Predictions of a model fitted to DFT for materials that may not exist

We ran ML-DFT (r2SCAN) on trigonal Sr₃AlSi₃Pd₆Au₂ (P-3m1) and found that its compression modulus is 91 GPa.